Output of a DFT surrogate for possibly hypothetical materials (not first-principles results)

1L-MoTe2 on a Hf (10-10) electrode
functional: ML-r²SCAN+rVV10 with HSE06 band edges
remark: this method failed a lab check
electron barrier: 0.7 eV

P2O5/1L-WSe2
functional: ML-r²SCAN with hybrid band edges
remark: a learned potential made the glass; this method failed a lab check
electron barrier: 1.8 eV

Mn2InTiS5 in Cmcm
functional: ML-r²SCAN+rVV10
estimated band gap: 0.0 eV

NaAcTe2 (10-14) surface in R-3m
functional: ML-r²SCAN+rVV10
surface energy: 0.4 J/m2